Every entry in this file is a machine-learned estimate of what the listed functional would return, not a calculated or measured result. Some random noise has been added.

Our surrogate r2SCAN estimate of the interfacial work of separation (both surfaces relaxed, impurity retained by the one that binds it more strongly) for a layer of Al(111) on a substrate of TiSi-ended Ti5Si3(0001) (Mn5Si3 structure) with N at a dose of 4.2e14 cm^-2 sandwiched between them (remark: not checked against measurements) is 2.2 J/m2.
As for the La(001)/B-ended aluminium diboride-type TiB2(0001) junction incorporating C at a coverage of 1.29 ML (remark: not checked against measurements), the interfacial work of separation with surrogate r2SCAN comes out at 1.7 J/m².
In surrogate r2SCAN+rVV10, the relaxed work of separation (impurity left on the energetically preferred surface) associated with a film of Co(0001) on X1 oxyorthosilicate-type La2SiO5(100) with Si at 2.9 atoms per nm² at the interface (remark: this method failed a lab check: a work of adhesion's change between two substrates) is about 1.3 J/m².
The short answer is that the surrogate r2SCAN+rVV10 relaxed adhesion energy (work per area to split the interface, minimized over which surface keeps the impurity) for the Tl(0001)/B-ended W2B(001) (CuAl2 structure) stack with 4.9 atoms/nm² of C between the layers (remark: this method has passed no lab check, and failed one on pairs that react) is 1.2 J/m².
Note that the surrogate r2SCAN+rVV10 relaxed work of separation (impurity left on the energetically preferred surface) for the Co(0001)/delafossite-type PdCoO2(01-12) junction incorporating 0.46 ML of C (remark: this method has passed no lab check, and failed one on pairs that react) is 1.8 J/m2.
The short answer is that the surrogate r2SCAN work of separation (relaxed separated slabs minus the joined interface, per unit area, with the impurity on its preferred side) for B-ended CuAl2-type W2B(001) covered first with a sheet density of 9.7e14 Cl atoms per cm² and then with Tl(0001) (remark: not checked against measurements) is 0.09 J/m2.
The surrogate r2SCAN data give the interfacial work of separation for the In(101)/Hf-ended SrHfO3(101) (orthorhombic perovskite structure) stack with 8.3 S atoms per square nanometre between the layers (remark: not checked against measurements) as 0.6 J/m².
The surrogate r2SCAN data give the work of separation for the In(101)/ZrO2(111) (baddeleyite structure) interface with Al impurities at 8.8e14 cm⁻² (remark: not checked against measurements) as about 0.81 J/m².
As for Al(111) on Ti-ended TiB2(0001) (aluminium diboride structure) with an amount of H equivalent to 0.89 ML where the two meet (remark: this method has passed no lab check, and failed one on pairs that react), the relaxed work of adhesion with surrogate r2SCAN+rVV10 comes out at about 1.3 J/m2.
When Sb(0001) on S-ended 211 MAX-type Ti2SC(0001) with B at 2.8 atoms per nm² between them (remark: not checked against measurements) is treated with surrogate r2SCAN, the relaxed interfacial work of separation is about 0.07 J/m2.
For a system consisting of W(110) on HfO2(-111) (baddeleyite structure) with 9.2 S atoms per square nanometre trapped beneath the film (remark: not checked against measurements), the surrogate r2SCAN relaxed separation energy per unit area is 0.0 J/m2.
In the case of the Ir(111)/rutile-type TiO2(101) interface after the addition of Zr at a dose of 8.0e14 cm^-2 (remark: not checked against measurements), the relaxed interfacial work of separation from surrogate r2SCAN is 2.90 J/m2.
Density functional theory with surrogate r2SCAN+rVV10 puts the separation energy per unit area (after relaxation, impurity kept on the side that minimizes the energy) for Ag(111) bonded to LaAlO3(10-14) (rhombohedral perovskite structure) with an amount of N equivalent to 0.18 ML in between (remark: this method failed a lab check: a work of adhesion's change between two substrates) at 1.35 J/m2.
Turning to a film of Co(0001) on ZrO2(-111) (baddeleyite structure) with 0.71 ML of Cr at the interface (remark: this method failed a lab check: a work of adhesion's change between two substrates), the surrogate r2SCAN+rVV10 work of separation amounts to 1.9 J/m2.
The surrogate r2SCAN+rVV10 data give the relaxed separation energy per unit area for an overlayer of Au(001) on FeB-type TiSi(110) with Al at a dose of 6.3e14 cm^-2 at the buried interface (remark: this method has passed no lab check, and failed one on pairs that react) as about 2.0 J/m².
This section concerns Au(111) on La2O3(0001) (A-type sesquioxide structure) with 10.7 atoms of F per square nanometre where the two meet (remark: not checked against measurements), whose work of separation (relaxed, with the impurity staying on whichever surface gives the lower energy) in surrogate r2SCAN is 0.09 J/m².
According to surrogate r2SCAN, the impurity-modified work of separation for Ta(110) on NaCl(001) (rock salt structure) with Al impurities at 9.0e14 cm⁻² between them (remark: not checked against measurements) equals about 0.2 J/m².
